Machine-learning estimates, not calculations

Cr (111) on Ti5Te4 (110)
functional: ML-predicted r2SCAN+rVV10
work of separation: 1.85 J m-2

Sr3P2O8 (01-12) on Cr2O3 (01-12)
functional: ML-predicted r2SCAN+rVV10
work of separation: 0.89 J m-2

PdTe2 (0001) on NaInSe2 (10-11)
functional: ML-predicted r2SCAN+rVV10
remark: this method failed a lab check: work of separation
work of separation: 0.31 J m-2

Ba2Nb5O9 (001) on Cu3Al (021)
functional: ML-predicted r2SCAN+rVV10
work of separation: 1.41 J m-2

Fd-3m HfMo2(111) on Pm-3m KHgF3(110)
functional: ML-predicted r2SCAN+rVV10
remark: this method failed a lab check: work of separation
work of separation: 4 J m-2

Co2Si (101) on Ba2Bi2O5 (10-1)
functional: ML-predicted r2SCAN+rVV10
remark: this method failed a lab check: work of separation
work of separation: 1.42 J m-2

SrAg5 (10-10) on NbPd3 (001)
functional: ML-predicted r2SCAN+rVV10
work of separation: 2.59 J m-2

Sr3P2O8 (0001) on SrSb2O6 (11-20)
functional: ML-predicted r2SCAN+rVV10
work of separation: 0.85 J m-2

YRh2 (110) on CuGaS2 (110)
functional: ML-predicted r2SCAN+rVV10
remark: this method failed a lab check: work of separation
work of separation: 2.1 J m-2

Fm-3m HfN(100) on C2/m Ni3Sn4(100)
functional: ML-predicted r2SCAN+rVV10
work of separation: 2.85 J m-2

SrNb4O6 (001) on Cr (110)
functional: ML-predicted r2SCAN+rVV10
work of separation: 1.94 J m-2

LaNi2 (100) on Au (110)
functional: ML-predicted r2SCAN+rVV10
work of separation: 3.08 J m-2

Ba2NF (0001) on Ba2HfS4 (110)
functional: ML-predicted r2SCAN+rVV10
work of separation: 1 J m-2

TaP (103) on Ta2GaC (0001)
functional: ML-predicted r2SCAN+rVV10
work of separation: 4.24 J m-2

YVO4 (110) covered by Na (110)
functional: ML-predicted r2SCAN+rVV10
remark: this method failed a lab check: a work of adhesion's change between two substrates
work of separation: 0.7 J m-2

Sr2TiO4 (001) on RbF (100)
functional: ML-predicted r2SCAN+rVV10
work of separation: 0.96 J m-2